- GeV<sub>2</sub>O<sub>6</sub> (Pbca, No. 61): ML-r2SCAN electronic contribution to the dielectric constant from r2SCAN 6.81
- Pm-3m Mg3NF3(100) on R-3m RbErO2(0001): ML-r2SCAN+rVV10 with HSE06 band edges (remark: 4f levels left out) valence band discontinuity ΔE<sub>v</sub> (positive if higher in Mg<sub>3</sub>NF<sub>3</sub>) -3.75 eV
- CuGa<sub>11</sub>Zn<sub>2</sub>Al<sub>12</sub> (I4<sub>1</sub>/amd, No. 141): ML-r2SCAN shear modulus 25.6 GPa
- HgCu<sub>2</sub>PbSeS<sub>3</sub> (Cm, No. 8), (31-3) face: ML-r2SCAN surface energy γ 0.32 J m-2